Machine-learning estimates, not calculations

Mo2C (101)/Fe (110) interface
functional: estimated r²SCAN+rVV10
remark: this method has passed no lab check, and failed one on pairs that react
work of separation (WoS): 4.3 J m-2

KAlF4 (102) with a Mo2N (101) overlayer
functional: estimated r²SCAN+rVV10
remark: this method failed a lab check: work of separation
work of interfacial separation: 0.6 J m-2

Pm-3m CoGa(110) on C2/m TaSb2(20-1)
functional: estimated r²SCAN+rVV10
work of interfacial separation: 1.7 J m-2

Th (100) with a LaRh (010) overlayer
functional: estimated r²SCAN+rVV10
work of interfacial separation: 2 J m-2

ThNi2 (0001) with a ZrIr3 (111) overlayer
functional: estimated r²SCAN+rVV10
work of interfacial separation: 4.4 J m-2

SnO2 (110) with a NbSi2 (10-10) overlayer
functional: estimated r²SCAN+rVV10
remark: this method failed a lab check: work of separation
work of interfacial separation: 2.4 J m-2

Hf2Si (101) with a LuS (100) overlayer
functional: estimated r²SCAN+rVV10
work of interfacial separation: 1.8 J m-2

AlF3 (10-11) with a cubic La (111) overlayer
functional: estimated r²SCAN+rVV10
remark: this method failed a lab check: work of separation
work of interfacial separation: 1.3 J m-2

HfB2 (0001) with a Sr2Nb5O9 (001) overlayer
functional: estimated r²SCAN+rVV10
work of interfacial separation: 2.3 J m-2

P4/mmm TiAlN2(001) [rock salt (100)] on P-31m CaSb2O6(10-11)
functional: estimated r²SCAN+rVV10
remark: this method failed a lab check: work of separation
work of interfacial separation: 2.8 J m-2

Pr2O2S (0001) with a hexagonal MoTe2 (0001) overlayer
functional: estimated r²SCAN+rVV10
work of interfacial separation: 0.3 J m-2

Pa-3 PtP2(110) on Pm-3m BaSnO3(110)
functional: estimated r²SCAN+rVV10
work of interfacial separation: 1.9 J m-2

P4/mbm Nb3Si2(110) on Fm-3m Tl2PtCl6(110)
functional: estimated r²SCAN+rVV10
remark: this method failed a lab check: work of separation
work of interfacial separation: 2.3 J m-2

I-42m V3S(110) on I4/mmm Ba2PbO4(001)
functional: estimated r²SCAN+rVV10
remark: this method failed a lab check: work of separation
work of interfacial separation: 2.8 J m-2

Cu2CdGeS4 (010) with a Pt (111) overlayer
functional: estimated r²SCAN+rVV10
remark: this method failed a lab check: work of separation
work of interfacial separation: 1.5 J m-2

V5Si3 (110) with a Nb (110) overlayer
functional: estimated r²SCAN+rVV10
work of interfacial separation: 4.6 J m-2

KH (110) with a BaB2Se6 (001) overlayer
functional: estimated r²SCAN+rVV10
work of interfacial separation: 0.3 J m-2

Ca3AsN (100) with an AgScO2 (01-12) overlayer
functional: estimated r²SCAN+rVV10
work of interfacial separation: 1.2 J m-2

Sr3V2O8 (01-12) with a WC (11-20) overlayer
functional: estimated r²SCAN+rVV10
remark: this method failed a lab check: work of separation
work of interfacial separation: 1.3 J m-2

La2Hf2O7 (110) with a rhombohedral LaAlO3 (11-20) overlayer
functional: estimated r²SCAN+rVV10
work of interfacial separation: 0.9 J m-2

Pm-3m PaIr3(100) on Pnma LaLuO3(001)
functional: estimated r²SCAN+rVV10
remark: this method failed a lab check: work of separation
work of interfacial separation: 1.9 J m-2

Pd-ended PdCoO2 (0001)/Zr (0001) interface
functional: estimated r²SCAN+rVV10
remark: this method has passed no lab check, and failed one on pairs that react
work of separation (WoS): 5.9 J m-2

Mg2Sn (111) with a SrSi6N8 (010) overlayer
functional: estimated r²SCAN+rVV10
work of interfacial separation: 1.1 J m-2

Fm-3m CaF2(110) on R-3m Sb2Te3(0001)
functional: estimated r²SCAN+rVV10
work of interfacial separation: 0.3 J m-2

β-silicon nitride-structured Si3N4 (10−10)/Pb (001) interface
functional: estimated r²SCAN+rVV10
remark: this method failed its lab check
work of separation (WoS): 0.6 J m-2

wurtzite CuI (11-20) with a cubic C (110) overlayer
functional: estimated r²SCAN+rVV10
work of interfacial separation: 1.2 J m-2

Mo-ended MoB2 (0001)/Ca (111) interface
functional: estimated r²SCAN+rVV10
remark: this method has passed no lab check, and failed one on pairs that react
work of separation (WoS): 2.2 J m-2

CaSO4 (001) with a Pr2O2Te (101) overlayer
functional: estimated r²SCAN+rVV10
work of interfacial separation: 0.4 J m-2

Zn2SnO4 (001) [spinel (100)] with a KMgF3 (100) overlayer
functional: estimated r²SCAN+rVV10
work of interfacial separation: 0.8 J m-2

Pd (111) with a Nb3Al2C (100) overlayer
functional: estimated r²SCAN+rVV10
work of interfacial separation: 4.5 J m-2

SrSb2O6 (10-11) with a TiTe2 (0001) overlayer
functional: estimated r²SCAN+rVV10
remark: this method failed a lab check: work of separation
work of interfacial separation: 0.3 J m-2

SrHfO3 (101) with an YPd3 (100) overlayer
functional: estimated r²SCAN+rVV10
remark: this method failed a lab check: work of separation
work of interfacial separation: 2.5 J m-2